Approximate values from a learned model for known or invented materials (not simulated directly)

formula	space group	system	functional	remark	result
InxGa1−xAs (x = 0.1875)/AlxGa1−xAs (x = 0.875) heterojunction on GaP(001)	-	-	ML-HSE06 + SOC	this method failed a lab check	valence band step from the second layer to the first layer 0.62 eV
Li2LaInSe4	I-42m	-	ML-r²SCAN	-	isotope-pure κ_ph at T = 300 K, averaged over directions (BTE, r2SCAN) 1.96 W/m-K
Ta3Pd2	R-3m	(01-12) surface	ML-RPBE	-	CO adsorption energy (RPBE) -2.10 eV
a-Al25.2W6.7Mg5.2O63	-	-	ML-r²SCAN with HSE06's shift	a learned potential made the glass; this method failed a lab check	predicted band gap energy by the Tauc method 4.43 eV
Ba(Te6H4O2N)(NO3)	P-1	-	ML-r²SCAN+rVV10	-	predicted energy gap 1.03 eV
P2Th2O9	Cc	-	ML-r²SCAN	-	ε(0) 13.1
Y5S2Bi	I4/mcm	Bi and S on each other's sites, charge: 0	ML-r²SCAN	-	formation energy of a pair of neighbouring anti-site defects 0.80 eV
Ga0.6Ta0.4O1.16N0.5/gallium nitride gate stack	-	-	ML-r²SCAN with hybrid band edges	a learned potential made the glass; this method failed a lab check	conduction band step from the semiconductor to the insulator 0.99 eV
KCl5	P-1	-	ML-rev-vdW-DF2	-	formation energy -0.80 eV per atom
Mg9Al12C12SO2(10-2) surface	P21	from the bulk band edges	ML-r²SCAN+rVV10	-	IP 4.04 eV
CdPt(NO4)2	C2/m	-	ML-r²SCAN	-	CBM effective mass 2.31 m0
MgAl3GeN5	P-421m	-	ML-r²SCAN	-	ε(0) 8.2
NiHfN(001) surface	P4/nmm	-	ML-RPBE	-	CH3 adsorption energy (RPBE) 0.88 eV
Al3SbSe3	Cm	-	ML-r²SCAN+rVV10	-	CBM effective mass 0.33 m0
LaGe on Ge(111)	-	-	ML-r²SCAN with HSE06 band edges	this method failed a lab check	E_c − E_F at the interface 0.50 eV
bilayer Hf2PSe2	-	-	ML-r²SCAN+rVV10	this method failed a lab check	work of separation W_sep 0.340 J m-2
Ge3SiS8	P-42m	diffusion of interstitial Si, ion charge: 2, path: the easiest	ML-r²SCAN+rVV10 on a learned potential's paths	-	migration energy barrier 0.92 eV
Ti4VGa3(114) surface	I4/mmm	-	ML-RPBE	-	hydrogen adsorption energy calculated with the RPBE functional -1.16 eV
Hf2MnIn	P4/mmm	neutral In vacancy, under indium-rich conditions	ML-r²SCAN	-	E_f 2.32 eV
LaCuAl2	Cmcm	-	ML-r²SCAN, from the Fermi surface	-	mean intraband plasma frequency 3.71 eV
bismuth telluride (0001)/potassium oxide (111) interface	-	-	ML-r²SCAN+rVV10	this method failed a lab check	W_sep 0.33 J m-2
Sc4Pd2Ga	I-42d	-	ML-r²SCAN	-	ω_p 1.72 eV
BaSbO2Br	Cmcm	-	ML-r²SCAN	-	ε(0) 11.2
AcTiNbO6	C2	-	ML-HSE	-	electronic dielectric constant 4.19